Estimates, from a fitted model

Table. ML-estimated bulk modulus [GPa].
NdS2Se: 53
Sn8N2O: 54
Ca3Co8Te12S2: 59
Sr0.7Ca0.3Al2Ge2: 60
Ba3Rb2P2Cl4O7: 37.1
Sr0.11Nb0.89: 130
La1.6Ho0.4C2.566: 89
Ba5LiGe3HS12: 36.9
NaS13: 11.4
Cd10Si3H4O18: 100
NaV3As3O12: 46.2
K3Tb2Br9: 15.6
Sr2O4C: 70
Ag0.5Na0.5ZnF3: 71
Ta2InC: 206
CaAgPO4 (#62): 85